compound & space group & system & theory & remark & result \\
\hline
Zn(0001)–1L ZrS3 interface & - & - & ML-r2SCAN+rVV10 & - & work of separation without relaxation 0.42 J m⁻² \\
a-Ge0.73Ti0.27O1.66N0.23 & - & - & ML-r2SCAN+rVV10 & a learned potential made the glass & Young's modulus 68 GPa \\
CsKNa2Li2As2 & R3 & Li vacancy, in the growth that favours it most & ML-r2SCAN with HSE06 band edges & further charges may be stable & formation energy with the Fermi level at midgap 0.48 eV \\
BiIn4Te3 & Pm-3m & - & ML-r2SCAN+rVV10 & - & estimated E_gap 0.00 eV \\
Ag2RuF6 & P42/mnm, No. 136 & - & ML-hybrid DFT (HSE06) & - & estimated E_gap 2.36 eV \\
a-As31Sb17Se52 (at.%) & - & - & ML-r2SCAN+D3 & a learned potential made the glass & estimated Eg excluding tail states 1.55 eV \\
ZrTiW7N5O5(310) & I4/mmm, No. 139 & - & an ML model of the study of adsorption in HSE06+D4 (starting from r2SCAN's structures) & - & N adsorption energy (HSE06+D4) -1.58 eV \\
ZrAl3 on AlGaN2(10-10) & - & - & ML-r2SCAN with HSE06 band edges & this method failed a lab check & barrier height ΦBn 1.52 eV \\